All values below are estimates from a machine-learned model of what the named method would give, not calculations or measurements. Some random noise has been added.

For the La(111)/TaB(111) (CrB structure) interface with 9.8e14 F atoms per square centimetre (remark: not checked against measurements), the relaxed interfacial work of separation at the estimated r2SCAN level of theory is about 2.0 J/m².
Method: estimated HSE06; property: interstitial trapping energy; structure: an interstitial Al atom held at a vacancy with four Bi on neighbouring lattice sites in silicon (remark: all defects neutral); value: 1.6 eV.
The predicted binding energy (cost of moving the two defects far apart, all species neutral) for a defect pair in bixbyite In2O3 with interstitial O next to a single F interstitial, using estimated HSE06, is 0.55 eV.
The estimated r2SCAN data give the segregation energy (negative when the best interface site is more stable than a site inside the semiconductor) for one F atom in an interstitial position sitting between the Sc3RuC4 film and the Si(110) surface (remark: an idealized interface) as about -3.25 eV.
Within the estimated HSE06 approximation, the binding energy (neutral pair relative to its separate neutral parts, positive if bound) for Ba on a host lattice site and one C atom in an interstitial position on neighbouring sites in germanium takes the value about 1.82 eV.
Estimated HSE06 puts the defect binding energy (pair and separate parts all uncharged, positive means bound) for As at a site normally held by Ge as a nearest neighbour of vanadium occupying one Ge site in Ge (Fd-3m) at 1.1 eV.
If estimated r2SCAN is used for an interface between Al (fcc) and Si(001) containing the Nb_i defect (remark: an idealized interface), the resulting segregation energy is -1.6 eV.
For an interface holding Cr impurities at 9.6e14 cm⁻² between Ru(0001) and ZrC(110) (rock salt structure) (remark: this method has passed no lab check, and failed one on pairs that react), the impurity-modified work of separation expected from estimated r2SCAN+rVV10 is 5.13 J/m2.
Evaluating the interfacial segregation energy (energy at the preferred interface site, taking the semiconductor interior as zero) for FeGe on Ge(110) with the Hf interstitial at the interface (remark: an idealized interface) with estimated r2SCAN gives -3.91 eV.
In the estimated r2SCAN+rVV10 description of an overlayer of Ni(001) on MgTiO3(10-14) (ilmenite structure) with 0.67 ML of S at the buried interface (remark: this method failed a lab check: a work of adhesion's change between two substrates), the work of separation after relaxation is about 0.6 J/m2.
Q: What is the estimated HSE06 interstitial-to-cluster binding energy for Pt at an interstitial site attached to a dopant-vacancy complex of composition BeV in Ge (Fd-3m) (remark: all defects neutral)? A: 3.84 eV.
The estimated HSE06 prediction for the attachment energy (one extra neutral interstitial joining a neutral cluster, positive if bound) of a dopant-vacancy complex of composition Te2V in Si (Fd-3m) after capturing an extra Nb atom between lattice sites is about 1.82 eV.
For Sc occupying one La site directly beside a single O vacancy in LaAlO3 (remark: all defects neutral), the defect-defect binding energy at the estimated HSE06 level of theory is 0.6 eV.
In estimated r2SCAN, the work of separation associated with the Sb(0001)/TaN-ended TaN(11-21) (ε-TaN structure) junction incorporating Zr at a dose of 1.1e15 cm^-2 (remark: not checked against measurements) is 2.7 J/m².
In the estimated HSE06 description of the nearest-neighbour pair of Pd at an interstitial site and Cr at an interstitial site in SiGe, ordered as zinc blende (the real alloy is random), the pair stabilization energy (energy saved by combining two neutral defects into a neutral complex) is about 1.0 eV.
At the estimated r2SCAN level, the best-site segregation energy (interface minus semiconductor interior) for the Sb-on-Si substitution located at the Si(111)/V3B2 boundary (remark: an idealized interface) is -0.5 eV.
